Machine-learning estimates, not calculations

ML-predicted r2SCAN+rVV10 predicts that cubic scandium trialuminide (110) on cubic yttrium dititanate (110) (remark: this method failed a lab check: work of separation) has a work of separation of 1.44 J/m².
ML-predicted r2SCAN+rVV10 gives tetragonal HfSiS(001) on fcc platinum(111) a work of separation of 1.79 J/m².
ML-predicted r2SCAN+rVV10 predicts that α-MoB(001) on cubic lead titanate (110) (remark: this method failed a lab check: work of separation) has a work of separation of 1.69 J/m².
ML-predicted r2SCAN+rVV10 predicts that P6/mmm CoSn(0001) on Pnma GeS(100) (remark: this method failed a lab check: work of separation) has a work of separation of 1.66 J/m².
ML-predicted r2SCAN+rVV10 predicts that C15 YNi₂(111) on cubic lanthanum(100) has a work of separation of 2.36 J/m².
ML-predicted r2SCAN+rVV10 predicts that Fd-3m ScNi2(110) on Cmcm SrSn(111) has a work of separation of 2.21 J/m².
ML-predicted r2SCAN+rVV10 gives P2/c InTaO4(11-1) on P21/c TaON(111) a work of separation of 2.6 J/m².
ML-predicted r2SCAN+rVV10 gives Fdd2 Y3Ge5(001) on Fm-3m Cu(100) a work of separation of 2.3 J/m².
ML-predicted r2SCAN+rVV10 predicts that Fm-3m ScAs(100) on R-3m PdCoO2(0001) has a work of separation of 3.53 J/m².
ML-predicted r2SCAN+rVV10 gives tetragonal titanium aluminide (110) on cubic SnF₃(100) (remark: this method failed a lab check: work of separation) a work of separation of 2.29 J/m².
ML-predicted r2SCAN+rVV10 gives cubic YMg(110) on trigonal Sb₂Te(0001) a work of separation of 1.56 J/m².
ML-predicted r2SCAN+rVV10 gives tetragonal Hf₃Si₂(110) on cubic ScPtSb(110) (remark: this method failed a lab check: work of separation) a work of separation of 3.04 J/m².